ML-r2SCAN+rVV10 with HSE06 band edges gives CuAu(101) deposited on Sr-ended SrZrO$_3$(101) an n-type Schottky barrier of 2.3 eV.
ML-r2SCAN+rVV10 with HSE06 band edges predicts that Pt(111) on TeO2(100) (paratellurite structure) has an n-type Schottky barrier of 2.4 eV.
ML-r2SCAN+rVV10 with HSE06 band edges predicts that Rh(111) deposited on Al-ended LiAlO$_2$(101) has an n-type Schottky barrier of 3.5 eV.
ML-r2SCAN+rVV10 with HSE06 band edges predicts that RuAl(110) deposited on SrF$_2$(110) has an n-type Schottky barrier of 3.5 eV.